{"compound": "ordered LaHf0.5Zr3.5SiAu", "space_group": "P2/m, no. 10", "method": "ML-DFT-r2SCAN", "formation energy from the elements [eV per atom]": -0.5}